Properties predicted by machine learning for materials that may not exist (not calculations):

[ML-r2SCAN] Ti3Ga11 (space group No. 71): solar absorptivity of the opaque material = 37 %
[ML-r2SCAN] NiAlON (space group Pca21): centroid of the phonon DOS = 434 cm-1